Wherever a method is named below, the value is a machine-learned estimate of what it would give, not a calculation or measurement. Some random noise has been added.

Property: association energy (neutral defects, positive = bound); system: interstitial Li next to interstitial Mo in wurtzite GaN (P63mc); ML-HSE06 value: 0.92 eV.
For reference, the ML-r2SCAN minimum segregation energy (interface minus semiconductor interior, at the most favourable site) for the Hf_i defect at the ZrAg (relaxed from COD 1509569)/Ge(001) interface (remark: an idealized interface) is -4.0 eV.
We consider one niobium atom in an interstitial position at the a-Mg₀.₈Al₀.₂O₁.₁/Si(001) interface (remark: an idealized interface; a learned potential made the glass), for which the ML-r2SCAN dopant segregation energy (positive if the dopant prefers the semiconductor interior to every interface site) is about 1.2 eV.
Checked the ML-HSE06 binding energy Eb (energy cost of separating the pair) for neutral pair from neutral constituents for an Au-on-Si substitution neighboring a Ni-on-Ge substitution (AuSi–NiGe) in zinc blende Si₀.₅Ge₀.₅ (ordered alloy) and got 0.55 eV.
Entry for a substitutional carbon atom placed at the ScPt₃ (relaxed from COD 1523300)-on-Si(111) interface (remark: an idealized interface): ML-r2SCAN dopant segregation energy (best interface site relative to the semiconductor interior, negative if the interface is preferred) = about -0.37 eV.
Within ML-r2SCAN, the energy of segregation (dopant at the optimal interface site minus dopant in the semiconductor) for an extra iron atom between lattice sites at the interface that Ge(001) forms with Tl (remark: an idealized interface) comes to about -1.18 eV.
The entry for a substitutional N atom neighboring a substitutional Si atom in α-Ge records the ML-HSE06 binding energy (positive = bound) for neutral pair from neutral constituents as 0.5 eV.
ML-r2SCAN | an extra carbon atom between lattice sites at the buried interface of IrGa-covered Si(111) (remark: an idealized interface) | segregation energy | -0.9 eV
System: Se on O's site next to interstitial Ag in wurtzite ZnO (P63mc); functional: ML-HSE06; complex binding energy (positive if bound) for neutral pair from neutral constituents: -0.09 eV.
For a system consisting of O replacing Si paired with interstitial S in zincblende Si0.5Ge0.5 (alloy with ordered site occupancy), the ML-HSE06 complex binding energy (neutral pair from neutral constituents, isolated defects minus complex) is about 2.5 eV.
In ML-HSE06, the association energy for neutral defects (energy released on pairing) associated with a pair made of a substitutional La impurity at the Si site and a substitutional vanadium impurity at the Ge site in zinc-blende Si0.5Ge0.5 (F-43m, an ordered alloy) is 3.0 eV.
For reference, the ML-HSE06 stepwise interstitial binding energy for the complex formed when the aluminum interstitial joins a monovacancy with two Ga substituted in its first shell in silicon (remark: all defects neutral) is 4.39 eV.
For the binding energy for a pair of adjacent defects in MoS₂ monolayer comprising a single yttrium atom replacing Mo and the oxygen-on-S substitution (remark: all defects neutral), the ML-HSE06 value is 1.01 eV.
The ML-HSE06 value of the association energy (> 0 is attractive) for neutral pair from neutral constituents for interstitial Fe next to interstitial Ni in zinc-blende GaAs (F-43m) is 0.29 eV.
Entry for an interstitial scandium atom at the boundary between SiGe(110) and a film of Ca₅Ge₃ (remark: an idealized interface): ML-r2SCAN bulk-to-interface transfer energy (dopant energy at the best interface site minus that in the semiconductor) = -2.1 eV.
The ML-HSE06 prediction for the binding energy (positive if they attract) (between neutral defects) of Au on Si's site next to Ga on Si's site in diamond cubic Si (Fd-3m) is about 0.27 eV.
ML-r2SCAN | Co(0001) bonded to YOF(0001) with a sheet density of 9.4e14 hydrogen atoms per cm² in between (remark: not checked against measurements) | relaxed adhesion energy (work per area to split the interface, minimized over which surface keeps the impurity) | about 0.15 J/m2
